Surrogate-model predictions

tetragonal AlGaAs$_{2}$(112) [zincblende (110)] on top of orthorhombic SrZrO$_{3}$(001) | surrogate r2SCAN+rVV10 | work of separation: 1.6 J m-2
orthorhombic NiSi(011) on top of monoclinic MoTe$_{2}$(001) | surrogate r2SCAN+rVV10 | work of separation: 0.8 J m-2